ML-r2SCAN predicts that Cu1 Mg1 Te3 Y1 (#11) (temp. 300 K) has a constant-volume heat capacity of 1.49 MJ/(m³ K).
ML-r2SCAN+rVV10 predicts that Se4 Sn1 Sr2 (#11) (temp. 300 K) has a c-axis lattice thermal conductivity of 0.54 W/m·K.